- CaTiTeO6 (11-22) surface (space group P312), from the bulk band edges: ML-r2SCAN valence band maximum below the vacuum level 7.79 eV
- Na3SnGe2P3 (010) surface (space group Cm), from the bulk band edges: ML-r²SCAN+rVV10 valence band maximum below the vacuum level 4.07 eV
- Ca4Sb2O (space group I4/mmm), (001) surface, from the bulk band edges: ML-HSE06 valence band maximum below the vacuum level 4.13 eV
- NaNi2O4 (space group Imma), (101) surface, from the bulk band edges: ML-HSE06 valence band maximum below the vacuum level 5.00 eV
- Gd2Si2O7 (gadolinium pyrosilicate) (space group P4_32_12), (101) surface, from the bulk band edges: ML-HSE06 valence band maximum below the vacuum level 8.20 eV
- Ba2Si7N16 (10-4) surface (space group P2_1/c), from the bulk band edges: ML-HSE06 valence band maximum below the vacuum level 5.83 eV
- CuSiO3 (space group P-1), (001) surface, from the bulk band edges: ML-r2SCAN valence band maximum below the vacuum level 6.80 eV
- Fr2TeOS2 (010) surface (space group Cc), from the bulk band edges: ML-HSE06 valence band maximum below the vacuum level 4.94 eV
- Cs2ReO5 (space group Pnma), (101) surface, from the bulk band edges: ML-HSE06 valence band maximum below the vacuum level 5.84 eV
- YHfSbO6 (0001) surface (space group P-31c), from the bulk band edges: ML-HSE06 valence band maximum below the vacuum level 7.49 eV
- Na8GeP4 (111) surface (space group Fd-3m), from the bulk band edges: ML-HSE06 valence band maximum below the vacuum level 3.02 eV
- Zn3O2Se (100) surface (space group Pca2_1), from the bulk band edges: ML-HSE06 valence band maximum below the vacuum level 6.45 eV
- GaIrO3 (space group P63/mmc), (10-10) surface, from the bulk band edges: ML-r2SCAN valence band maximum below the vacuum level 5.22 eV
- LiFe2Br6 (space group C2/c), (001) surface, from the bulk band edges: ML-HSE06 valence band maximum below the vacuum level 7.39 eV
- MgZr(BO3)2 (11-26) surface (space group R-3), from the bulk band edges: ML-r2SCAN valence band maximum below the vacuum level 8.12 eV
- GeMoO5 (space group P-1), (001) surface, from the bulk band edges: ML-r2SCAN valence band maximum below the vacuum level 8.67 eV